Machine-learning estimates, not calculations

Task: estimate the estimated HSE06 result for the Sc_Si-N_i complex in β-Si3N4.
Answer: reaction energy gain for Sc_Si(0) + N_i(+1) → Sc_Si–N_i(+1) 1.51 eV

Q: What does surrogate HSE06 give for the nearest-neighbour pair of Cl substituting for O and one Ni atom in an interstitial position in β-Ga2O3?
A: The binding energy (positive if they attract) (Cl_O(+1) + Ni_i(+2) → Cl_O–Ni_i(+3)) is -0.81 eV.